Surrogate-model predictions

Q: What does estimated HSE06 give for Mn on the Ga sublattice next to P on the N sublattice in wurtzite GaN (remark: shallow levels aren't counted)?
A: The CBM-referenced depth of ε(+1/0) is 2.17 eV.

Q: What does ML-HSE06 give for F on the Sb sublattice immediately neighbouring the Ga vacancy in zinc-blende GaSb (remark: shallow levels aren't counted)?
A: The transition level below conduction band (0/-1) is 0.62 eV.

Q: What does ML-predicted HSE give for a defect pair of a vanadium interstitial defect and a Cr interstitial defect in B1 MgO (remark: shallow levels aren't counted)?
A: The trap depth E_c − E_t (2+/+) is 2.22 eV.

Task: estimate the estimated HSE06 result for a nearest-neighbor pair of a vacancy on the lanthanum site and a Re_La substitution in hexagonal La2O3 in P-3m1 (remark: shallow levels aren't counted).
Answer: transition level below conduction band (+3/+1) 4.43 eV